ML-r2SCAN+U gives monoclinic NaTl$_2$MoF$_6$ in C2/m, monoclinic an atomic volume of 16 A^3/atom.
ML-r2SCAN gives orthorhombic Hf$_5$Cu in Cmmm, orthorhombic an atomic volume of 20 A^3/atom.
ML-r2SCAN predicts that ScBi3O6 in R-3 has an atomic volume of 16 A^3/atom.
ML-r2SCAN gives Sc3PtCu2Ga3 in P-62m an atomic volume of 17 A^3/atom.
ML-r2SCAN+rVV10 gives tetragonal Ag$_{17}$MgFe$_{18}$Se$_{20}$O$_{16}$ in I-4, tetragonal an atomic volume of 19 A^3/atom.
ML-r2SCAN gives Sc3YS6 in P1 an atomic volume of 21 A^3/atom.
ML-r2SCAN+U gives orthorhombic LiNb(HTaO$_4$)$_2$ in P2$_1$2$_1$2, orthorhombic an atomic volume of 11 A^3/atom.
ML-r2SCAN gives La2Re3Mo3N10 in P-1 an atomic volume of 12 A^3/atom.
ML-r2SCAN+rVV10 gives triclinic Sb$_2$SiSe$_7$ in P1, triclinic an atomic volume of 30 A^3/atom.
ML-r2SCAN gives YSi5IrPd2 in P-6m2 an atomic volume of 16 A^3/atom.
ML-r2SCAN gives tetragonal Pd$_3$CoB$_3$ in I4$_1$/amd, tetragonal an atomic volume of 11 A^3/atom.
ML-r2SCAN gives orthorhombic Ag$_3$AsO$_4$ in P2$_1$2$_1$2$_1$, orthorhombic an atomic volume of 15 A^3/atom.
ML-r2SCAN predicts that Ho2Au17N3 in R-3m has an atomic volume of 17 A^3/atom.
ML-r2SCAN+rVV10 gives orthorhombic AlAsSe in Cmcm, orthorhombic an atomic volume of 25 A^3/atom.
ML-r2SCAN+rVV10 gives rhombohedral K$_4$RbFeSeCl$_{11}$ in R-3, rhombohedral an atomic volume of 28 A^3/atom.
ML-r2SCAN predicts that triclinic Gd$_9$Sc$_3$Au$_4$O$_4$ in P-1, triclinic has an atomic volume of 21 A^3/atom.
ML-r2SCAN+rVV10 gives trigonal CaLuTl$_2$Br$_{10}$ in P-31c, trigonal an atomic volume of 34 A^3/atom.
ML-r2SCAN predicts that Sr3Cu3Si4Sn2Ir3 in P-4m2 has an atomic volume of 19 A^3/atom.
ML-HSEsol predicts that orthorhombic Hg$_3$BeTe$_4$ in Imm2, orthorhombic has an atomic volume of 31 A^3/atom.
ML-r2SCAN+D4 predicts that trigonal Lu$_6$Po$_2$Te$_4$Se$_3$ in P-3m1, trigonal has an atomic volume of 30 A^3/atom.
ML-r2SCAN predicts that Co6Sn6Pd3Pt in P4mm has an atomic volume of 16 A^3/atom.
ML-r2SCAN predicts that orthorhombic Ga$_3$CuNi$_3$Sb$_3$Ir$_{15}$ in Pmc2$_1$, orthorhombic has an atomic volume of 15 A^3/atom.
ML-r2SCAN predicts that orthorhombic Cs$_2$PbF$_4$ in Fmm2, orthorhombic has an atomic volume of 25 A^3/atom.
ML-r2SCAN predicts that monoclinic La$_{11}$Zn$_2$Si$_6$Pd$_4$Pt$_3$ in C2/m, monoclinic has an atomic volume of 24 A^3/atom.
ML-r2SCAN+rVV10 predicts that orthorhombic BeGaTeAs in Pna2$_1$, orthorhombic has an atomic volume of 22 A^3/atom.
ML-r2SCAN gives YB3O6 in Fmm2 an atomic volume of 9.9 A^3/atom.
ML-r2SCAN predicts that Mg6Zn10Ga5Ni5Os4 in Cmcm has an atomic volume of 15 A^3/atom.
ML-r2SCAN gives tetragonal EuMn$_2$P$_2$ in I4/mmm, tetragonal an atomic volume of 19 A^3/atom.
ML-r2SCAN gives Sc2PtGa3 in Cmcm an atomic volume of 17 A^3/atom.
ML-r2SCAN predicts that titanium rhenium oxide (TiReO4) in P-421m has an atomic volume of 11 A^3/atom.
ML-r2SCAN predicts that hexagonal PtNd$_{34}$B$_{70}$ in P6/m, hexagonal has an atomic volume of 14 A^3/atom.
ML-r2SCAN gives tetragonal NbPt$_5$Al$_4$ in P4/mmm, tetragonal an atomic volume of 15 A^3/atom.